- a-Zn–Te–S (19 at.% Zn, 38 at.% Te and 43 at.% S): ML-r2SCAN+rVV10 (remark: a learned potential made the glass) elastic modulus 24.2 GPa
- a-Hf-Ca-O-N (cation ratio Hf:Ca = 81:19, N/(N+O) = 0.14): ML-r2SCAN+rVV10 (remark: a learned potential made the glass) elastic modulus 134 GPa
- amorphous In4Sb8Te66Se22: ML-r2SCAN+rVV10 (remark: a learned potential made the glass) elastic modulus 19.7 GPa
- a-Si$_{0.45}$C$_{0.267}$N$_{0.283}$:H (40 at.% H, mass density 2.273 g cm⁻³): ML-r2SCAN+rVV10 (remark: a learned potential made the glass) elastic modulus 132 GPa
- a-SiNbZrO$_{x}$ (Si:Nb:Zr = 56:24:20): ML-r2SCAN+rVV10 (remark: a learned potential made the glass) elastic modulus 67 GPa
- a-Sr–Ge–Sb–S (27 at.% Sr, 44 at.% Ge, 7 at.% Sb and 22 at.% S): ML-r2SCAN+rVV10 (remark: a learned potential made the glass) elastic modulus 45.3 GPa
- amorphous Sb43P14Te28Se15: ML-r2SCAN+rVV10 (remark: a learned potential made the glass) elastic modulus 23.8 GPa
- a-SiBLiO$_{x}$ (Si:B:Li = 49:26:25): ML-r2SCAN+rVV10 (remark: a learned potential made the glass) elastic modulus 56 GPa
- amorphous Fe75B15Nb10: ML-DFT-r2SCAN (remark: a learned potential made the glass; the modulus is about 15% above a fully relaxed glass's) elastic modulus 158 GPa
- amorphous As5Se43Te35Ge17: ML-r2SCAN+rVV10 (remark: a learned potential made the glass) elastic modulus 16.3 GPa
- a-Ga–Sb–S (7 at.% Ga, 66 at.% Sb and 27 at.% S): ML-r2SCAN+rVV10 (remark: a learned potential made the glass) elastic modulus 30.6 GPa
- a-In–Te–Se (11 at.% In, 65 at.% Te and 24 at.% Se): ML-r2SCAN+rVV10 (remark: a learned potential made the glass) elastic modulus 20.9 GPa
- amorphous tantalum tungsten oxide (W/(Ta+W) = 0.2): ML-r2SCAN+rVV10 (remark: a learned potential made the glass) elastic modulus 75 GPa
- amorphous hafnium scandium oxide (Sc/(Hf+Sc) = 0.22): ML-r2SCAN+rVV10 (remark: a learned potential made the glass) elastic modulus 148 GPa
- a-Al–In–Te (49 at.% Al, 23 at.% In and 28 at.% Te): ML-r2SCAN+rVV10 (remark: a learned potential made the glass) elastic modulus 48.5 GPa
- a-HfAlSiO$_{x}$ (Hf:Al:Si = 42:35:23): ML-r2SCAN+rVV10 (remark: a learned potential made the glass) elastic modulus 126 GPa